{"compound": "SrPd2", "space_group": "Fd-3m", "method": "ML-r2SCAN", "interband ε2 (1.5 eV)": 29.4}
{"compound": "RbAc2CuO4", "space_group": "Cmcm", "method": "ML-r2SCAN+rVV10", "density [g/cm³]": 7.02}
{"compound": "ZrSc3CoMoP2", "space_group": "P1", "method": "ML-r2SCAN", "resistivity times mean free path [×10⁻¹⁶ Ω m²]": 28.7}
{"compound": "Ti6CoSnIr3N", "space_group": "P4/mmm", "method": "ML-r2SCAN", "elastic constant (C44) [GPa]": 83.8}